Surrogate-model predictions for known or invented materials (not first-principles results):

We ran ML-r²SCAN on the (001) AlGeO3 surface (C2/m) and found that its surface formation energy is 1.30 J/m^2.

We ran ML-r²SCAN on Hf6PdSe2 (P-62m) and found that its estimated energy gap is 0.00 eV.

We ran ML-r2SCAN+rVV10 on amorphous Si37Se46Te17 (remark: a learned potential made the glass) and found that its formation energy relative to the pure elements is -0.26 eV/atom.

When Cu5SnTe (P4/mmm) is calculated with ML-r²SCAN, the ΔHf is 0.07 eV/atom.

We ran ML-HSE on Ta vacancy in TaRuBi (F-43m) (remark: further charges may be stable) and found that its ε(0/1+) − Ev is 0.62 eV.

When the CaO(100) (Fm-3m)/CdSe(11-20) (P6_3mc) heterojunction is calculated with ML-r2SCAN+rVV10 with HSE06 band edges, the VBO (CaO relative to CdSe) is -0.76 eV.

We ran ML-r2SCAN with HSE06's shift on non-crystalline As0.11Sb0.37Se0.52 (remark: a learned potential made the glass; this method failed a lab check) and found that its estimated Tauc optical gap is 1.17 eV.

We ran ML-r²SCAN on Cs3SbS4 (P-421c) (remark: without LO-TO splitting) and found that its highest optical phonon frequency at Γ is 376 cm⁻¹.